* PbSn₀.₅Ti₀.₅O₃/KNbO₃ interface on Sr₀.₅Pb₀.₅Hf₀.₇₅Sn₀.₂₅O₃(001): an ML model of a dielectric-dependent hybrid + spin-orbit coupling (remark: this method failed a lab check) hole barrier from the first layer into the second 0.44 eV
* Sr5Ge3 on CdTe(110): ML-r2SCAN with HSE06 band edges (remark: this method failed a lab check) electron barrier -0.10 eV
* monolayer MoTe2 on Pd(110): ML-r2SCAN+rVV10 with HSE06 band edges (remark: this method failed a lab check) electron barrier 0.85 eV
* 1L TiS₃/Pb (100) interface: ML-r2SCAN+rVV10 unrelaxed work of separation 0.43 J/m²